# Estimates from a network trained on simulations for real and hypothetical materials

| Crystal | Symmetry | Case | Theory | Remark | Result |
|---|---|---|---|---|---|
| DyMoO4Cl | C2/m | Dy and O on each other's sites, charge: 0 | ML-DFT (r2SCAN) | - | E$_{f}$ (close antisite pair) 8.76 eV |
| amorphous aluminum silicon hafnium oxide (Si/(Al+Si+Hf) = 0.44, Hf/(Al+Si+Hf) = 0.11) | - | - | ML-DFT (r2SCAN) | a learned potential made the glass | static dielectric constant 6.78 |
| Mg3Cu8Ge | R3m | - | ML-DFT (r2SCAN) | - | E$_{form}$ -0.08 eV per atom |
| C2 Co3 Sc1 | P6$_{3}$/mmc | - | ML-DFT (r2SCAN) | - | room-temperature resistivity 35.8 μΩ cm |
| InAs0.875Sb0.125/AlAs0.125Sb0.875 on GaSb(001) | - | - | ML-HSE06+SOC | this method failed a lab check | conduction band offset of AlAs$_{0.125}$Sb$_{0.875}$ with respect to InAs$_{0.875}$Sb$_{0.125}$ 1.35 eV |
| Li1 S8 Tl3 U3 | R$\bar{3}$m | - | ML-hybrid DFT (HSE06) | - | electronic part of the relative permittivity (ε$_{el}$) 6.27 |
| Au-Al-B metallic glass (14 at.% Al and 8 at.% B, balance Au) | - | - | ML-DFT (r2SCAN) | a learned potential made the glass; the modulus is about 15% above a fully relaxed glass's | Young's modulus 71 GPa |
| Co2 Li1 Sc1 Zr1 | P$\bar{3}$ | - | ML-DFT (r2SCAN) | - | E$_{form}$ -0.06 eV per atom |
| Ru(10$\bar{1}$0)–1L SnS interface | - | - | ML-r2SCAN+rVV10 with HSE06 band edges | this method failed a lab check | barrier height Φ$_{Bn}$ 0.50 eV |
| C$_{16}$H$_{10}$Cl$_{2}$F$_{4}$N$_{2}$ | P$\bar{1}$ | - | ML-hybrid DFT (HSE06) | - | predicted bandgap energy 3.82 eV |
| As3 Ca2 K1 Mg2 | P1 | - | ML-G0W0 with spin-orbit coupling | - | predicted bandgap energy 2.29 eV |
| Ca6La2Y5Sc15Al12 | Ibam | - | ML-DFT (r2SCAN) | - | bare plasma frequency ω$_{pl}$ 1.31 eV |
| magnesium silicon arsenide (MgSiAs$_{2}$) | P$\bar{4}$2c | vacant Si site | ML-r2SCAN with HSE06 band edges | further charges may be stable | (+1/0) charge transition level above the VBM 0.48 eV |
| Fe1 Ge1 S2 | Pbcm | neutral vacant S site, sulfur-rich environment | ML-r2SCAN+rVV10 | - | formation energy E$_{f}$ 2.65 eV |
| Br6 Lu2 Sb4 Zn3(1 1 $\bar{1}$) | C2/c | - | ML-r2SCAN+rVV10 | - | IP 5.09 eV |
| amorphous Si0.6Ga0.4O1.8 on Si | - | - | ML-r2SCAN with hybrid band edges | a learned potential made the glass; this method failed a lab check | conduction band offset of Si$_{0.6}$Ga$_{0.4}$O$_{1.8}$ with respect to Si 1.29 eV |